# Predictions of a model fitted to DFT for known or invented materials (not first-principles results)

ML-r2SCAN run on amorphous Fe63Zr22B3N12 (at.%) (remark: a learned potential made the glass) finished: volumetric mass density = 7.14 g/cm³
ML-r²SCAN with HSE06 band edges run on Ni2P on β-Ga2O3(100) (remark: this method failed a lab check) finished: electron injection barrier = 0.60 eV
ML-r2SCAN run on ZnBeHf2Sb4 in I-4, No. 82 finished: clamped-ion permittivity ε∞ computed with the r2SCAN functional = 15.6
ML-r²SCAN+rVV10 run on Cd2TeS in Cm, (010) surface, from the bulk band edges finished: ionization energy = 5.64 eV
ML-r2SCAN run on Mg2PdAu5 in Pbam, No. 55 finished: intrinsic resistivity at 300 K = 6.4 uOhm cm
ML-r2SCAN run on Cu2Sb6Pd9S10 in Pmmm, No. 47 finished: E_form = -0.39 eV per atom
ML-r2SCAN run on Sc3Au4 in R-3, No. 148 finished: modulus of rigidity = 32.3 GPa
ML-r²SCAN+rVV10 run on LaV2O6 in P-31m, No. 162, (10-12) surface plane finished: work function Φ = 4.77 eV